{"compound": "Hf2W4Nb3C3", "space_group": "C2/c", "method": "ML-r2SCAN", "DOS at EF [per eV per atom]": 0.446}
{"compound": "Ag2GaZn2Ca7", "space_group": "I4/mcm, no. 140", "method": "ML-r2SCAN", "DOS at EF [per eV per atom]": 0.587}
{"compound": "W4ScY", "space_group": "F-43m, no. 216", "method": "ML-r2SCAN", "DOS at EF [per eV per atom]": 1.12}
{"compound": "SnTi5", "space_group": "Cmmm, no. 65", "method": "ML-r2SCAN", "DOS at EF [per eV per atom]": 0.664}
{"compound": "Au4Pt2Ba", "space_group": "I4/mmm, no. 139", "method": "ML-r2SCAN", "DOS at EF [per eV per atom]": 0.396}
{"compound": "Ti3NiAl3Si2", "space_group": "P-4m2", "method": "ML-r2SCAN", "DOS at EF [per eV per atom]": 0.496}
{"compound": "UCo3AuSeO2", "space_group": "I-4m2", "method": "ML-r2SCAN", "DOS at EF [per eV per atom]": 0.371}
{"compound": "NbTb2Se4", "space_group": "P-3c1, no. 165", "method": "ML-r2SCAN", "DOS at EF [per eV per atom]": 0.228}
{"compound": "Pd4Ag8Cu3Fe11", "space_group": "I-42d, no. 122", "method": "ML-r2SCAN", "DOS at EF [per eV per atom]": 0.514}
{"compound": "ScIrGa4Al", "space_group": "P4/mmm", "method": "ML-r2SCAN", "DOS at EF [per eV per atom]": 0.289}
{"compound": "Ru2HfCaSi4", "space_group": "P-4m2, no. 115", "method": "ML-r2SCAN", "DOS at EF [per eV per atom]": 0.374}
{"compound": "Fe12RhMg6", "space_group": "R-3, no. 148", "method": "ML-r2SCAN", "DOS at EF [per eV per atom]": 0.618}
{"compound": "Ca5CrFe6", "space_group": "Immm", "method": "ML-r2SCAN", "DOS at EF [per eV per atom]": 0.649}
{"compound": "Sc4AgCBi", "space_group": "Cmcm, no. 63", "method": "ML-r2SCAN", "DOS at EF [per eV per atom]": 0.444}
{"compound": "Ir4CuGa5", "space_group": "P4/mmm", "method": "ML-r2SCAN", "DOS at EF [per eV per atom]": 0.203}
{"compound": "Ni6SrSi", "space_group": "P-6m2, no. 187", "method": "ML-r2SCAN", "DOS at EF [per eV per atom]": 0.79}